Predictions of a model fitted to DFT for materials that may not exist

ML-r2SCAN run on NbTiRhPt [P2_1, no. 4] finished: reflectivity for light of wavelength 450 nm = 55.3 %
ML-r2SCAN run on Zr8GaAg3IrRu3 [P-4m2, no. 115] finished: reflectivity for light of wavelength 450 nm = 46.9 %
ML-r2SCAN run on W2C [Pnnm, no. 58] finished: reflectivity for light of wavelength 450 nm = 49.4 %
ML-r2SCAN run on BaMgIn2Si6Pt4 [Cmcm, no. 63] finished: reflectivity for light of wavelength 450 nm = 47.8 %
ML-r2SCAN run on Sc2Cd3Si [Cmm2, no. 35] finished: reflectivity for light of wavelength 450 nm = 49.8 %
ML-r2SCAN run on ZrPtAl2 [Cmcm, no. 63] finished: reflectivity for light of wavelength 450 nm = 50.0 %
ML-r2SCAN run on Nb2BBi [P63/mmc] finished: reflectivity for light of wavelength 450 nm = 48.8 %
ML-r2SCAN run on SrZr2RuGa [P4/mmm, no. 123] finished: reflectivity for light of wavelength 450 nm = 48.8 %
ML-r2SCAN run on Ca2Zn3Au3 [Pmmm, no. 47] finished: reflectivity for light of wavelength 450 nm = 69.3 %
ML-r2SCAN run on Gd3RhO [Pm-3m, no. 221] finished: reflectivity for light of wavelength 450 nm = 43.7 %
ML-r2SCAN run on TiNbZnAl [Pmmm] finished: reflectivity for light of wavelength 450 nm = 48.5 %
ML-r2SCAN run on Sr2Pd3GaSb4 [Imma, no. 74] finished: reflectivity for light of wavelength 450 nm = 44.1 %
ML-r2SCAN run on Cs2AuZn2 [P3m1] finished: reflectivity for light of wavelength 450 nm = 38.3 %
ML-r2SCAN run on LaTaN [Pmmn, no. 59] finished: reflectivity for light of wavelength 450 nm = 46.7 %
ML-r2SCAN+rVV10 run on AlBi2S4 [P2/m, no. 10] finished: reflectivity for light of wavelength 450 nm = 37.1 %
ML-r2SCAN run on Y3Mg11 [Immm, no. 71] finished: reflectivity for light of wavelength 450 nm = 63.1 %
ML-r2SCAN run on Rh6IrPt5 [Immm, no. 71] finished: reflectivity for light of wavelength 450 nm = 76.5 %
ML-r2SCAN run on La2Ir2Ge [C2/c, no. 15] finished: reflectivity for light of wavelength 450 nm = 48.0 %
ML-r2SCAN run on Ti4AlSnN2 [P-6m2, no. 187] finished: reflectivity for light of wavelength 450 nm = 51.6 %
ML-r2SCAN run on SrGa2Sn2 [I4/mmm, no. 139] finished: reflectivity for light of wavelength 450 nm = 63.9 %
ML-r2SCAN run on VWMg4 [F-43m] finished: reflectivity for light of wavelength 450 nm = 60.5 %
ML-r2SCAN run on La6MgZr4CuRu2N4 [I-4m2, no. 119] finished: reflectivity for light of wavelength 450 nm = 46.4 %
ML-r2SCAN run on WInSn [Fddd] finished: reflectivity for light of wavelength 450 nm = 47.5 %
ML-r2SCAN run on BaAl2CoIr [Cm, no. 8] finished: reflectivity for light of wavelength 450 nm = 44.0 %
ML-r2SCAN run on Y2Mg5Zn4 [P4/nmm, no. 129] finished: reflectivity for light of wavelength 450 nm = 62.0 %
ML-r2SCAN run on CuIn8Zn2 [C2/m] finished: reflectivity for light of wavelength 450 nm = 85.5 %
ML-r2SCAN run on Ti2CrRe2Tc3Te3Pd [P4/nmm] finished: reflectivity for light of wavelength 450 nm = 53.8 %
ML-r2SCAN run on Tb4VGa [F-43m] finished: reflectivity for light of wavelength 450 nm = 55.2 %
ML-r2SCAN run on ZrIn2Ga [Fm-3m] finished: reflectivity for light of wavelength 450 nm = 60.6 %
ML-r2SCAN run on Hf5AlTl2 [Cmce, no. 64] finished: reflectivity for light of wavelength 450 nm = 49.5 %
ML-r2SCAN run on La6CoSn2 [Fm-3m, no. 225] finished: reflectivity for light of wavelength 450 nm = 49.4 %
ML-r2SCAN run on Sc8La3OS3 [R-3m, no. 166] finished: reflectivity for light of wavelength 450 nm = 46.3 %